Estimates for ideal, clean interfaces

Pmmn Cu3Sn(001) on Fm-3m HgF2(111); estimated r2SCAN+rVV10 (remark: this method failed a lab check: work of separation); separation work 1.32 J m-2
Im-3m W (100)/Cmcm BaPdS2 (010) interface; estimated r2SCAN+rVV10 (remark: this method failed a lab check: work of separation); separation work 2.3 J m-2
Im-3m Cr (100)/P-62m Pt2Ge (10-11) interface; estimated r2SCAN+rVV10; separation work 4.01 J m-2
Ir (111)/Si-terminated W5Si3 (110) stack; estimated r2SCAN+rVV10 (remark: this method has passed no lab check, and failed one on pairs that react); ideal work of separation (W_sep) 4.28 J m-2
Cmcm Zr3AlN (021)/P6/mmm SrPd5 (10-10) interface; estimated r2SCAN+rVV10; separation work 4.76 J m-2
Pm-3m YbPd (111)/Pm-3m MgAu (100) interface; estimated r2SCAN+rVV10; separation work 2.61 J m-2
I4/mcm Co2B(110) on P-3m1 MgI2(0001); estimated r2SCAN+rVV10 (remark: this method failed a lab check: work of separation); separation work 0.68 J m-2
P4/mmm MnGa (001)/Pm-3m HoTl (100) interface; estimated r2SCAN+rVV10; separation work 2.87 J m-2